Estimates for ideal, clean interfaces

1. Au(111)/CaNb2O4(010) interface: estimated r2SCAN+rVV10 (remark: this method failed a lab check: work of separation) work of separation 1.53 J/m²
2. P4/mmm SrNb4O6(001) on F-43m CdTe(100): estimated r2SCAN+rVV10 (remark: this method failed a lab check: work of separation) work of separation 0.91 J/m²
3. P63/mmc Zr(0001) on Pnma LaGaO3(110): estimated r2SCAN+rVV10 (remark: this method failed a lab check: work of separation) work of separation 2.77 J/m²
4. BaO(100)/KF(100) interface: estimated r2SCAN+rVV10 work of separation 0.64 J/m²
5. BaPd(010)/MgSe2(110) interface: estimated r2SCAN+rVV10 (remark: this method failed a lab check: work of separation) work of separation 2.2 J/m²
6. LaSeF(10-10)/MoO3(100) interface: estimated r2SCAN+rVV10 work of separation 0.44 J/m²
7. Pt3Ge(211)/Mg(10-10) interface: estimated r2SCAN+rVV10 work of separation 3.23 J/m²
8. ThN(111)/Cr3Si(100) interface: estimated r2SCAN+rVV10 work of separation 3.79 J/m²
9. R-3m PtCoO2(0001) on Pm-3m ScPt3(111): estimated r2SCAN+rVV10 work of separation 5.42 J/m²
10. TaC(100)/ZnCl2(110) interface: estimated r2SCAN+rVV10 (remark: this method failed a lab check: work of separation) work of separation 0.7 J/m²
11. Ti3Al(10-10)/CdSnAs2(110) interface: estimated r2SCAN+rVV10 (remark: this method failed a lab check: work of separation) work of separation 2.56 J/m²
12. Pm-3m ZrIr3(111) on P-3m1 La2O2Se(0001): estimated r2SCAN+rVV10 (remark: this method failed a lab check: work of separation) work of separation 1.5 J/m²
13. Os(0001)/baddeleyite-structured HfO2(−111) interface: estimated r2SCAN+rVV10 (remark: this method failed a lab check: a work of adhesion's change between two substrates) work of separation 1.51 J/m²
14. Cs2PtC2(11-20)/GaGeTe(0001) interface: estimated r2SCAN+rVV10 work of separation 0.39 J/m²
15. K2PdCl4(001)/MgTe2(100) interface: estimated r2SCAN+rVV10 work of separation 0.23 J/m²
16. MoB2(10-11)/TaAs(001) interface: estimated r2SCAN+rVV10 work of separation 4.97 J/m²